HgAl₄As₄S (R-3, rhombohedral), calculated at 300 K / ML-DFT-r2SCAN / monoisotopic lattice thermal conductivity: 5.0 W/m·K
Zr3Si5 (P-31m) / ML-DFT-r2SCAN / room-temperature resistivity: 26.6 μΩ cm
In2Ga4O9 (C2/m), neutral O vacancy, O-rich / ML-DFT-r2SCAN / ΔEf: 4.24 eV
Ta₃VMo₂ (C2/m, monoclinic) / ML-DFT-r2SCAN / modulus of rigidity (G): 73 GPa
Mg₄Cu₂Ga₅ (P2/m, monoclinic) / ML-DFT-r2SCAN / modulus of rigidity (G): 29.0 GPa
Sr2ZnPt4S9 (P21/m) / ML-DFT-r2SCAN / average lattice thermal conductivity κL at 300 K without isotope scattering (Boltzmann transport equation, r2SCAN): 1.93 W/m·K
wurtzite-derived Mg₂PN₃, S substituting for N (S_N) / ML-r²SCAN with HSE06 band edges (remark: further charges may be stable) / donor level (+/0) above Ev: 3.68 eV
BaSr4Sb3Pd2Rh (P1) / ML-DFT-r2SCAN / enthalpy of formation: -0.98 eV atom⁻¹